Properties predicted by machine learning for materials that may not exist (not simulated directly):

[ML-r²SCAN] Ti7NbN8 (Fm-3m), neutral Ti vacancy, Ti-rich: formation energy = 2.42 eV
[ML-r²SCAN] CuP2O6 (cupric metaphosphate) (C2/c, no. 15), neutral P vacancy (V_P), P-rich growth conditions: formation energy = 10.50 eV
[ML-r²SCAN] Hf7Ba2O16 (R-3, no. 148), neutral O vacancy (V_O), O-rich growth conditions: formation energy = 6.41 eV
[ML-r²SCAN+U] V3Ca5O13 (P-1, no. 2), neutral O vacancy (Vac_O), O-rich growth conditions: formation energy = 0.42 eV
[ML-r²SCAN] Ta5Si3B (P63/mcm), neutral Si vacancy, Si-rich: formation energy = 2.77 eV
[ML-r²SCAN] Sr2GaO4 (I4/mmm), neutral O vacancy, O-rich: formation energy = -0.38 eV
[ML-r²SCAN] RhSb2 (Pa-3), neutral Sb vacancy, Sb-rich: formation energy = 2.24 eV
[ML-r²SCAN] Sn3PdLa (I4mm, no. 107), neutral La vacancy (V_La), La-rich growth conditions: formation energy = 3.02 eV
[ML-r²SCAN] Ir2FeS4 (Fd-3m, no. 227), neutral S vacancy (V_S), S-rich growth conditions: formation energy = 3.20 eV
[ML-r²SCAN+rVV10] MgBiRbSe3 (Cmcm, no. 63), neutral Se vacancy (V_Se), Se-rich growth conditions: formation energy = 2.34 eV
[ML-r²SCAN] Mo2Cr3N (Immm, no. 71), neutral N vacancy (V_N), N-rich growth conditions: formation energy = 2.48 eV
[ML-r²SCAN] Y2MnSe4 (Fd-3m), neutral Y vacancy, Y-rich: formation energy = 8.53 eV